Formula & Space group & Case & Functional & Ionization energy [eV] \\
\hline
monoclinic In3Sc2YSe6 & #12 & (131) face, from the bulk band edges & ML-HSE06 & 3.7 \\
monoclinic Cs4Tc6C4N4S9 & #14 & (20-1) face, from the bulk band edges & ML-r²SCAN+rVV10 & 4.2 \\